These notes report only estimates from a machine-learned model of what the named methods would give, not calculations or measurements. Some random noise has been added.

We consider the Pb(001)/rock salt-type TaN(110) stack with an amount of F equivalent to 1.56 ML between the layers (remark: not checked against measurements), for which the ML-estimated r2SCAN relaxed interfacial work of separation is 0.0 J/m2.
Property: relaxed work of adhesion; system: the Co(0001)/La2SiO5(100) (X1 oxyorthosilicate structure) boundary decorated with O impurities at 6.7e14 cm⁻² (remark: this method failed a lab check: a work of adhesion's change between two substrates); ML-estimated r2SCAN+rVV10 value: 0.78 J/m2.
In ML-estimated HSE06, the pair stabilization energy (energy saved by combining two neutral defects into a neutral complex) associated with interstitial Ru as a nearest neighbour of Sr occupying one Si site in Si (Fd-3m) is about 2.93 eV.
The pair binding strength (energy by which the neutral pair lies below its separate neutral constituents) for the first-neighbour pair formed by the Nb interstitial and interstitial Ru in Si (Fd-3m), according to ML-estimated HSE06, is 0.77 eV.
Estimated interfacial dopant segregation energy for one Li atom in an interstitial position at the junction of WN and Si(110) (remark: an idealized interface) (ML-estimated r2SCAN): -1.5 eV.
Applied to Ta at an interstitial site and La substituting for Ga side by side in GaAs (F-43m) (remark: all defects neutral), ML-estimated HSE06 gives the defect-defect binding energy as about 0.98 eV.
Entry for one Be atom in place of a host Ge atom in the first coordination shell of interstitial Hf in SiGe: ML-estimated HSE06 binding energy (drop in energy from two distant neutral defects to one neutral pair) = about 2.4 eV.
The short answer is that the ML-estimated r2SCAN segregation energy per dopant atom for a single W interstitial at the interface of Si(001) with an overlayer of amorphous Ga0.9Al0.1O1.5 (remark: an idealized interface; a learned potential made the glass) is -0.1 eV.
The segregation energy (final minus initial energy as the dopant leaves the semiconductor interior for the best interface site) obtained with ML-estimated r2SCAN for La5Si3 on Ge(001) with one Ni atom in an interstitial position at the interface (remark: an idealized interface) is -2.2 eV.
We report the ML-estimated HSE06 pair binding energy (neutral charge states, negative if unbound) for a single Sr vacancy paired with the C_Sr substitutional defect at nearest-neighbour distance in tetragonal SrTiO3 as about 2.7 eV.
The ML-estimated HSE06 result for the neutral-pair binding energy of SiGe with Ga at a site normally held by Si sitting right next to a single W atom replacing Ge is about 0.14 eV.
ML-estimated HSE06 predicts the pair binding strength (energy by which the neutral pair lies below its separate neutral constituents) for the In-on-Ge substitution and the Pd-on-Ge substitution in adjacent positions in the SiGe, ordered as zinc blende (the real alloy is random) lattice to be 0.71 eV.
